Machine-learning estimates, not calculations

formula, symmetry, system, functional, remark, result
zinc-blende GaAs, -, Li_Ga-Ta_Ga complex, ML-HSE06, shallow levels aren't counted, charge transition level (0/-1) below the conduction band minimum 0.23 eV
α-Al2O3, R-3c, extra Na atom between lattice sites in the first coordination shell of substitutional Ge on the Al site, surrogate HSE06, -, binding energy (positive if they attract) (Fermi level at the conduction band's bottom) 1.36 eV
monoclinic HfO2, -, Te-on-O substitution with Zr on the Hf sublattice as its nearest neighbour, ML-HSE06, shallow levels aren't counted, ε(+4/+2) above the valence band maximum 1.31 eV
wurtzite GaN, -, Ge_Ga substitutional defect paired with one W atom in place of a host Ga atom at nearest-neighbour distance, estimated HSE06, -, binding energy associated with Ge_Ga(+1) + W_Ga(+1) → Ge_Ga–W_Ga(+2) -0.4 eV
Ga2O3, C2/m, "I_O + V_O complex in charge state +3, β-phase", estimated HSE06, -, migration barrier 2.45 eV
wurtzite AlN, P63mc, S on N's site next to interstitial C, surrogate HSE06, shallow levels aren't counted, transition level above valence band (+1/0) 2.86 eV
4H-SiC, -, one Si atom in place of a host C atom immediately neighbouring a vacancy left by a missing C atom, estimated HSE06, -, reaction energy gain for Si_C(0) + v_C(+2) → Si_C–v_C(+2) 0.81 eV
beta-Si3N4, P63/m, first-neighbour pair formed by the Al-on-Si substitution and one Al atom in place of a host Si atom, estimated HSE06, -, equilibrium binding energy at the conduction band's bottom -0.75 eV
HfZrO4, Pc, "Cu occupying one Zr site directly beside an extra H atom between lattice sites, an ordered alloy", ML-HSE06, shallow levels aren't counted, (+1/0) level measured from the valence band maximum 0.69 eV
zinc-blende ZnSe, -, substitutional Lu on the Zn sublattice beside Hf in place of one Zn atom, ML-estimated HSE06, -, fixed-charge binding energy (q = +1) 0.22 eV
MgO, Fm-3m, "Cl on the O site paired with a O vacancy, q = +1, rock-salt", ML-r2SCAN, -, kinetic barrier to long-range diffusion 4.63 eV
HfSiO4, I41/amd, single Cl atom replacing O and In at a site normally held by Hf on neighbouring sites, estimated HSE06, -, binding energy for Cl_O(+1) + In_Hf(+1) → Cl_O–In_Hf(+2) 0.72 eV
ZB InP, -, complex of Sn substituting for In and B substituting for In at nearest-neighbour separation, surrogate HSE06, -, binding energy (positive if they attract) (between neutral defects) -0.03 eV
monoclinic ZrO2, P21/c, N in place of one O atom beside Ba in place of one Zr atom, ML-estimated HSE06, -, energy released by the reaction Ba_Zr(0) + N_O(+2) → Ba_Zr–N_O(+2) 2.72 eV
TiO2, I41/amd, "interstitial Si diffusion, anatase, charge +2", ML-estimated r2SCAN, -, migration barrier 1.37 eV
silicon, -, nearest-neighbour configuration of Mn at an interstitial site and Ag at a site normally held by Si, ML-HSE06, shallow levels aren't counted, +1/0 level relative to the VBM 0.33 eV
C, Fd-3m, "extra, interstitial F atom beside a vacant C site", ML-HSE06, shallow levels aren't counted, thermodynamic -1/-2 level above the valence band 3.6 eV
sinoite (Si2N2O), -, complex of Ca on the Si site and N in place of one Si atom, estimated HSE06, -, "complex binding energy, Ca_Si(0) + N_Si(+1) → Ca_Si–N_Si(+1) 1.76 eV"
zinc-blende GaP, F-43m, "O replacing a P atom paired with an extra, interstitial Li atom", ML-estimated HSE06, -, reaction energy gain for O_P(+1) + Li_i(+1) → O_P–Li_i(+2) -0.19 eV
quartz-type GeO2, -, N on O's site next to interstitial Cr, surrogate HSE06, shallow levels aren't counted, (0/-1) level measured from the valence band maximum 5.11 eV
bixbyite In2O3, -, Hf on In's site next to La on In's site, ML-estimated HSE06, -, fixed-charge binding energy for Hf_In(+1) + La_In(+1) → Hf_In–La_In(+2) -0.11 eV
α-quartz SiO2, -, substitutional Be on the Si site paired with the Mg-on-Si substitution at nearest-neighbour distance, ML-HSE06, -, binding energy (positive if they attract) (between neutral defects) 3 eV
h-BN, -, La-on-B substitution paired with the B-on-N substitution at nearest-neighbour distance, surrogate HSE06, shallow levels aren't counted, distance of the +4/+3 level below the conduction band 5.49 eV
Ir, -, "B_int, fcc", ML-estimated r2SCAN, -, energy barrier for diffusion (excluding formation) 1.35 eV